Estimated by a model fitted to DFT

We ran estimated r2SCAN+rVV10 on Fm-3m HfN(100) on Pm-3m YbHg(100) and found that its work of separation W_sep is 1.8 J/m^2.
When rhombohedral B6P(10-11) on rhombohedral RbTmO2(10-14) is calculated with estimated r2SCAN+rVV10, the work of separation W_sep is 1.38 J/m^2.
When hexagonal AlN(10-10) on orthorhombic SrCaSn(100) is calculated with estimated r2SCAN+rVV10, the work of separation W_sep is 1.42 J/m^2.
When tetragonal Zr2Ni(101) on monoclinic Lu2SiO5(20-1) is calculated with estimated r2SCAN+rVV10 (remark: this method failed a lab check: work of separation), the work of separation W_sep is 1.79 J/m^2.
When hexagonal TaS2(0001) on tetragonal TaAs(001) is calculated with estimated r2SCAN+rVV10, the work of separation W_sep is 2.78 J/m^2.
We ran estimated r2SCAN+rVV10 on tetragonal NbPd3(001) on CsCl-type PrCd(110) and found that its work of separation W_sep is 3.11 J/m^2.
When tetragonal NiSi3P4(100) on cubic SrMnO3(100) is calculated with estimated r2SCAN+rVV10, the work of separation W_sep is 1.74 J/m^2.
When cubic GaN(100) on tetragonal BaTiO3(100) is calculated with estimated r2SCAN+rVV10, the work of separation W_sep is 2.06 J/m^2.
We ran estimated r2SCAN+rVV10 on Cmcm ZrSi2(001) on P63/mmc La(0001) and found that its work of separation W_sep is 2.63 J/m^2.
When Pnma ZrPtGe(100) on Pm-3m LuPd(100) is calculated with estimated r2SCAN+rVV10, the work of separation W_sep is 3.61 J/m^2.
When hexagonal NbSi2(10-11) on rhombohedral Pt2Te3(0001) is calculated with estimated r2SCAN+rVV10, the work of separation W_sep is 1.3 J/m^2.
We ran estimated r2SCAN+rVV10 on bcc Cr(100) on trigonal BaZnO2(10-10) (remark: this method failed a lab check: work of separation) and found that its work of separation W_sep is 2.28 J/m^2.
We ran estimated r2SCAN+rVV10 on fcc Ag(110) on orthorhombic BiTi8O7(010) and found that its work of separation W_sep is 1.64 J/m^2.
We ran estimated r2SCAN+rVV10 on Cmcm HfGe2(021) on P-62m CaAgAs(10-10) (remark: this method failed a lab check: work of separation) and found that its work of separation W_sep is 1.62 J/m^2.
We ran estimated r2SCAN+rVV10 on fcc Pt(100) on tetragonal Hf2Ge(211) and found that its work of separation W_sep is 5.65 J/m^2.
We ran estimated r2SCAN+rVV10 on cubic BP(111)B on trigonal MgO2H2(0001) and found that its work of separation W_sep is 0.44 J/m^2.
We ran estimated r2SCAN+rVV10 on hexagonal Pd2Si(0001) on cubic BP(111)B (remark: this method failed a lab check: work of separation) and found that its work of separation W_sep is 2.58 J/m^2.
When MAX-phase Zr2InN(10-10) on cubic BeS(110) is calculated with estimated r2SCAN+rVV10 (remark: this method failed a lab check: work of separation), the work of separation W_sep is 0.85 J/m^2.
When Y2SiO5(001) (X2 oxyorthosilicate type) covered by Ba(110) is calculated with estimated r2SCAN+rVV10 (remark: this method failed a lab check: a work of adhesion's change between two substrates), the work of separation W_sep is 1.03 J/m^2.
When cubic RbAu(110) on cubic CuBr(110) is calculated with estimated r2SCAN+rVV10, the work of separation W_sep is 0.48 J/m^2.
When Imm2 Cu2SnTe3(101) on P63/mmc PdTe(0001) is calculated with estimated r2SCAN+rVV10, the work of separation W_sep is 1.48 J/m^2.
When orthorhombic Cu3Sn(001) on rhombohedral RbErS2(10-14) is calculated with estimated r2SCAN+rVV10 (remark: this method failed a lab check: work of separation), the work of separation W_sep is 0.65 J/m^2.
When bcc W(110) on tetragonal Zr2Ni(101) is calculated with estimated r2SCAN+rVV10, the work of separation W_sep is 4.32 J/m^2.
We ran estimated r2SCAN+rVV10 on Cmce Ga(100) on P6/mmm YSi2(10-11) and found that its work of separation W_sep is 1.3 J/m^2.
We ran estimated r2SCAN+rVV10 on hexagonal PdTe(10-10) on rhombohedral LaCuO3(01-12) and found that its work of separation W_sep is 1.29 J/m^2.
When C15 ScNi2(100) on cubic Lu2Ti2O7(100) is calculated with estimated r2SCAN+rVV10 (remark: this method failed a lab check: work of separation), the work of separation W_sep is 2.75 J/m^2.
When Cmcm SrSn(111) on Fm-3m CaS(100) is calculated with estimated r2SCAN+rVV10 (remark: this method failed a lab check: work of separation), the work of separation W_sep is 0.58 J/m^2.
We ran estimated r2SCAN+rVV10 on TaN(11-20) (P-62m) on cubic MgSe(100) (remark: this method failed a lab check: work of separation) and found that its work of separation W_sep is 0.47 J/m^2.
When antifluorite Na2Te(111) on rhombohedral B6As(0001) is calculated with estimated r2SCAN+rVV10, the work of separation W_sep is 0.72 J/m^2.
When fcc Pt(110) on tetragonal RbAlF4(001) is calculated with estimated r2SCAN+rVV10 (remark: this method failed a lab check: work of separation), the work of separation W_sep is 0.23 J/m^2.
We ran estimated r2SCAN+rVV10 on cubic LiZn(111) on tetragonal Dy2O2Te(101) (remark: this method failed a lab check: work of separation) and found that its work of separation W_sep is 1.06 J/m^2.
We ran estimated r2SCAN+rVV10 on perovskite Ti3AlC(110) on fcc Au(111) and found that its work of separation W_sep is 4.23 J/m^2.